Properties predicted by machine learning for known or invented materials.

Q: What does ML-DFT-r2SCAN give for N5 Ta2 V1 in Cmcm?
A: The predicted band gap is 0.8 eV.

Task: estimate the ML-TASK result for La1 P1 Se1 Si1 in R3m.
Answer: predicted band gap 0.8 eV